orthorhombic La2Ir2Ga (Cmce, no. 64) / ML-DFT-r2SCAN / elastic anisotropy index Aᵁ 2.11